Machine-learning estimates, not calculations

Formula  Space group  Case  Method  Result
BN  -  Co_int [+2], zinc-blende  surrogate HSE06  migration enthalpy 1.97 eV
AlAs  F-43m  N migration by the vacancy mechanism, zinc-blende, on As's site, paired with a vacancy of As, charge +1  ML-estimated r2SCAN  energy barrier for diffusion (excluding formation) 2.66 eV